Approximate values from a learned model (not first-principles results)

ScTaGa4SnO11 (No. 2)
functional: ML-r2SCAN
CBM effective mass: 1.41 m_e

Rb2TlNp2O7 (No. 11)
functional: ML-r2SCAN
CBM effective mass: 5.4 m_e